Output of a DFT surrogate for possibly hypothetical materials (not simulated directly).

At the ML-r²SCAN+rVV10 level, C₁₀H₁₀Mg₂O₂Si (P1̄, triclinic) shows a mh of 7.5 m₀.

According to ML-DFT-r2SCAN, a largely disordered ZrNb gate electrode on a-Al₂O₃, with 7 O/nm² at the interface (remark: a learned potential made the glass; this method failed a lab check) has a metal gate effective work function of 3.51 eV.

According to ML-r²SCAN+rVV10 with HSE06 band edges, Fd-3m LaPt2(111) on F-43m AlAs(111)A (remark: this method failed a lab check) has an n-SBH of 0.76 eV.

According to ML-r²SCAN+rVV10, La6SiTe5 (C2/m) has a shear modulus of 30.1 GPa.

According to ML-r²SCAN+rVV10, C₆H₁₀N₂Gd₂O₁₀S₂Zn (P2₁/c, monoclinic) has a shear modulus of 20.0 GPa.

At the ML-r²SCAN+rVV10 with HSE06 band edges level, CuS(0001) (P6₃/mmc)/AgAlTe₂(101) (I4̄2d) (remark: this method failed a lab check) shows an n-SBH of 1.06 eV.

At the ML-DFT-r2SCAN level, Mg/Ca site exchange in MgPd₂Ca (Fm3̄m, cubic) (charge: 0) shows an energy cost of swapping two nearby atoms of 0.05 eV.

According to ML-r²SCAN+rVV10 with HSE06 band edges, rutile-structured SnO₂(101) with a Fe(110) overlayer has an n-SBH of -0.20 eV.